Machine-learning estimates, not calculations

Calculations on the O-C pair (OAs–CAs) in c-boron arsenide with ML-HSE06 (remark: shallow levels aren't counted) yield an E(1-/2-) - E_VBM of 1.77 eV.

Calculations on the Si-N pair (SiLa–NO) in hexagonal lanthanum oxide with estimated HSE06 (remark: shallow levels aren't counted) yield an E(8+/6+) - E_VBM of 0.51 eV.

Calculations on the Mn-La pair (Mn_i–La_Ga) in beta-gallium oxide (C2/m) with estimated HSE06 (remark: shallow levels aren't counted) yield an E(2+/1+) - E_VBM of 2.59 eV.

With ML-HSE06, we obtain for Sb on Si's site next to interstitial vanadium (V, which isn't a vacancy) in diamond cubic Si (Fd-3m) (remark: shallow levels aren't counted) an E(2+/1+) - E_VBM of 0.63 eV.

Calculations on C on O's site next to Fe on Hf's site in HfZrO4 (Pc) (an ordered alloy) with estimated HSE06 (remark: shallow levels aren't counted) yield an E(4+/2+) - E_VBM of 2.58 eV.

Calculations on As on Hf's site next to Sc on Hf's site in HfO2 (Pca21) with ML-predicted HSE06 (remark: shallow levels aren't counted) yield an E(2-/4-) - E_VBM of 4.99 eV.

Calculations on the Sb-F pair (SbSi–FSi) in zinc-blende Si0.5Ge0.5 (compositionally ordered alloy) with estimated HSE06 (remark: shallow levels aren't counted) yield an E(1+/0) - E_VBM of 0.45 eV.

Calculations on In on Al's site next to Na on Al's site in alpha-Al2O3 (R-3c) with estimated HSE06 (remark: shallow levels aren't counted) yield an E(0/1-) - E_VBM of 1.26 eV.

Calculations on the Nb-Hf pair (NbGa–HfGa) in hexagonal gallium nitride with estimated HSE06 (remark: shallow levels aren't counted) yield an E(1+/0) - E_VBM of 3.19 eV.

With ML-estimated HSE06, we obtain for the Zn-Mg pair (ZnC–MgSi) in 4H-silicon carbide (P6_3mc) (remark: shallow levels aren't counted) an E(1-/2-) - E_VBM of 1.99 eV.

Calculations on As on O's site next to interstitial H in cubic Sc2O3 (Ia-3) with ML-estimated HSE06 (remark: shallow levels aren't counted) yield an E(2+/0) - E_VBM of 2.2 eV.

Calculations on B on In's site next to interstitial Cr in bixbyite In2O3 (Ia-3) with ML-HSE06 (remark: shallow levels aren't counted) yield an E(4+/3+) - E_VBM of 0.21 eV.

With ML-HSE06, we obtain for the Ga-Cl pair (GaB–ClN) in h-boron nitride (remark: shallow levels aren't counted) an E(2+/1+) - E_VBM of 2.29 eV.

With surrogate HSE06, we obtain for Bi on Ge's site next to interstitial Na in diamond-cubic Ge (Fd-3m) (remark: shallow levels aren't counted) an E(2+/0) - E_VBM of 0.58 eV.

Calculations on the Ta-Sn pair (TaAl–SnAl) in wurtzite aluminum nitride (P6_3mc) with ML-HSE06 (remark: shallow levels aren't counted) yield an E(0/1-) - E_VBM of 4.77 eV.